Surrogate-model predictions

Within ML-predicted HSE06, vacancy-mediated F_O (V_O partner), q = +3 in TiO2 (anatase) is found to have an energy barrier for diffusion (excluding formation) of 1.3 eV.